1. TiB (001) on a SrHCl (001) substrate: ML-r2SCAN+rVV10 (remark: this method failed a lab check) interfacial work of separation 0.71 J m-2
2. ZnTe (100) on an YCuS2 (100) substrate: ML-r2SCAN+rVV10 (remark: this method failed a lab check) interfacial work of separation 0.47 J m-2
3. orthorhombic BaTiO3 (010) on a Ca3SnO (100) substrate: ML-r2SCAN+rVV10 (remark: this method failed a lab check) interfacial work of separation 1.13 J m-2
4. Pd4Se (100) on a LaTaO4 (001) substrate: ML-r2SCAN+rVV10 (remark: this method failed a lab check) interfacial work of separation 1.33 J m-2
5. V2AlC (0001) on a SrO (100) substrate, coincidence cell 2: ML-r2SCAN+rVV10 (remark: this method failed a lab check) interfacial work of separation 1.07 J m-2
6. Pm-3m TiTc(110) on I-42d AgInTe2(001): ML-r2SCAN+rVV10 (remark: this method failed a lab check) interfacial work of separation 2.39 J m-2
7. Ag2O (110) on a Ge2Sb2Te5 (0001) substrate: ML-r2SCAN+rVV10 (remark: this method failed a lab check) interfacial work of separation 0.76 J m-2
8. Sn (101) on a Cu2SiSe3 (010) substrate: ML-r2SCAN+rVV10 (remark: this method failed a lab check) interfacial work of separation 0.71 J m-2
9. Ba5Ta4O15 (0001) on a MgCl2 (0001) substrate: ML-r2SCAN+rVV10 (remark: this method failed a lab check) interfacial work of separation 0.29 J m-2
10. Im-3m Mo(100) on P41212 Ti5Si4(001): ML-r2SCAN+rVV10 (remark: this method failed a lab check) interfacial work of separation 5.03 J m-2
11. AgScSe2 (10-12) on a Ru (10-11) substrate, coincidence cell 2: ML-r2SCAN+rVV10 (remark: this method failed a lab check) interfacial work of separation 2.45 J m-2
12. SrIn2O4 (001) on a RbI (100) substrate: ML-r2SCAN+rVV10 (remark: this method failed a lab check) interfacial work of separation 0.48 J m-2
13. Fm-3m Rh(111) on R-3m KLaO2(0001): ML-r2SCAN+rVV10 (remark: this method failed a lab check) interfacial work of separation 0.51 J m-2
14. P63/mmc Zr2InN(0001) on Pm-3m RbHgF3(110): ML-r2SCAN+rVV10 (remark: this method failed a lab check) interfacial work of separation 4.64 J m-2
15. SrCu2O2 (100) on a BaMg2Sb2 (0001) substrate: ML-r2SCAN+rVV10 (remark: this method failed a lab check) interfacial work of separation 1.37 J m-2
16. hexagonal Co (0001) on a CdTe (100) substrate: ML-r2SCAN+rVV10 (remark: this method failed a lab check) interfacial work of separation 1.62 J m-2
17. C2/m NbSb2(20-1) on P-4m2 Si3Ge(110) [diamond structure (100)], fit 4: ML-r2SCAN+rVV10 (remark: this method failed a lab check) interfacial work of separation 1.56 J m-2
18. Fm-3m NiSi2(110) on Fm-3m RbF(100): ML-r2SCAN+rVV10 (remark: this method failed a lab check) interfacial work of separation 0.24 J m-2
19. Cu3Sn (100) on a tetragonal GeO2 (100) substrate: ML-r2SCAN+rVV10 (remark: this method failed a lab check) interfacial work of separation 0.70 J m-2
20. BaSrTi2O6 (100) [perovskite (110)] on a RbHgF3 (100) substrate: ML-r2SCAN+rVV10 (remark: this method failed a lab check) interfacial work of separation 1.61 J m-2
21. Fd-3m LaPt2(111) on P3121 GaPO4(10-12): ML-r2SCAN+rVV10 (remark: this method failed a lab check) interfacial work of separation 3.08 J m-2
22. LiI (100) on an YInO3 (10-10) substrate: ML-r2SCAN+rVV10 (remark: this method failed a lab check) interfacial work of separation 0.90 J m-2
23. Y2GeO5 (10-1) on a BiF3 (101) substrate: ML-r2SCAN+rVV10 (remark: this method failed a lab check) interfacial work of separation 1.17 J m-2
24. KCl (100) on a Cu3Al (100) substrate: ML-r2SCAN+rVV10 (remark: this method failed a lab check) interfacial work of separation 0.39 J m-2